Properties predicted by machine learning for real and hypothetical materials.

ML-r2SCAN+D4 run on Mg3InN3 [P2/m, monoclinic] finished: bulk elastic modulus = 116 GPa
ML-r2SCAN meta-GGA run on non-crystalline Si0.38Mg0.26Al0.22Ca0.14O1.49 (remark: a learned potential made the glass) finished: static relative permittivity = 7.6
ML-HSE06 with spin–orbit coupling run on interface of HgxZn1−xSe (x = 0.5) with GaAs on a (001) GaAs substrate (remark: this method failed a lab check) finished: VBO (Hg0.5Zn0.5Se − GaAs) = -0.30 eV
ML-r2SCAN meta-GGA run on Sc2Pd9Au [P4/mmm] finished: bulk elastic modulus = 164 GPa
ML-r2SCAN+rVV10 with HSE06 band edges run on Os(0001)/NaF(110) (rock salt structure) interface finished: electron barrier height = 3.76 eV
ML-r2SCAN+rVV10 run on Hf2ZnAg45 [R3m, rhombohedral] finished: G = 30.6 GPa
ML-HSE06 hybrid DFT run on (N2H6)Br2·2H2O [P2_1/c, monoclinic] finished: estimated E_g = 5.86 eV
ML-HSE06 with spin–orbit coupling run on interface of In0.0625Al0.1875Ga0.75As with Al0.625Ga0.375As0.125P0.875 on a (001) GaP substrate (remark: this method failed a lab check) finished: CBO (Al0.625Ga0.375As0.125P0.875 − In0.0625Al0.1875Ga0.75As) = -0.26 eV
ML-HSE06 hybrid DFT run on LiMn(CO3)2 [P-1, triclinic] finished: estimated E_g = 3.08 eV
ML-r2SCAN+D3 run on non-crystalline Ge27Se16Si22Te35 (remark: a learned potential made the glass) finished: ΔE_form = 0.00 eV per atom
ML-r2SCAN meta-GGA run on Fe7Tc8Sb7AsRu [F-43m] finished: G = 63 GPa
ML-HSE06 hybrid DFT run on non-crystalline As40Ge18Se32Te10 (remark: a learned potential made the glass) finished: estimated E_gap (excl. tail states) = 1.77 eV